A fitted model's guesses for possibly hypothetical materials:

orthorhombic SrMgO2 (space group Pmmn) by ML-r2SCAN meta-GGA => me* 0.47 m₀
hexagonal C8H10O4Se2 (space group P-62m) by ML-r2SCAN+rVV10 => me* 2.75 m₀